In<sub>2</sub>O<sub>3</sub>(110)/Na<sub>2</sub>S(110) interface, fit 2
functional: ML-r2SCAN+rVV10 with HSE06 band edges
ΔE<sub>v</sub> (film relative to the substrate): -1.07 eV

GdTaO<sub>4</sub>(001)/KBr(110) interface, fit 2
functional: ML-r2SCAN+rVV10 with HSE06 band edges
remark: 4f levels left out
ΔE<sub>v</sub> (film relative to the substrate): -0.90 eV

ZrS<sub>2</sub>(0001)/In<sub>6</sub>S<sub>7</sub>(101) interface
functional: ML-r2SCAN+rVV10 with HSE06 band edges
ΔE<sub>v</sub> (film relative to the substrate): -1.35 eV

NaCl(100)/RbCaF<sub>3</sub>(110) interface
functional: ML-r2SCAN+rVV10 with HSE06 band edges
ΔE<sub>v</sub> (film relative to the substrate): 1.84 eV

P4/nmm SnO(001) on P41212 SiO2(100)
functional: ML-r2SCAN+rVV10 with HSE06 band edges
ΔE<sub>v</sub> (film relative to the substrate): 4.27 eV

InGaN<sub>2</sub>(100) [wurtzite (11-20)]/AlN(10-10) interface
functional: ML-r2SCAN+rVV10 with HSE06 band edges
ΔE<sub>v</sub> (film relative to the substrate): 1.02 eV

R-3c Ga2O3(10-11) on R-3m Bi2Te2S(0001)
functional: ML-r2SCAN+rVV10 with HSE06 band edges
ΔE<sub>v</sub> (film relative to the substrate): -3.17 eV

TlBiS<sub>2</sub>(10-14)/InP(100) interface
functional: ML-r2SCAN+rVV10 with HSE06 band edges
ΔE<sub>v</sub> (film relative to the substrate): 0.16 eV